crystal & functional & remark & Young's modulus [GPa] \\
\hline
aluminum hafnium zirconium magnesium oxide glass (Al$_{0.31}$Hf$_{0.29}$Zr$_{0.3}$Mg$_{0.1}$O$_{1.745}$) & ML-r2SCAN+rVV10 & a learned potential made the glass & 144 \\
W$_{22.64}$Si$_{4.47}$Zr$_{0.84}$O$_{59.08}$N$_{12.97}$ glass & ML-r2SCAN+rVV10 & a learned potential made the glass & 62 \\
Al$_{25.4}$Hf$_{11}$Si$_{5.9}$O$_{28.8}$N$_{28.8}$ glass & ML-r2SCAN+rVV10 & a learned potential made the glass & 177 \\
amorphous Hf75Si20Sr5 oxide & ML-r2SCAN+rVV10 & a learned potential made the glass & 123 \\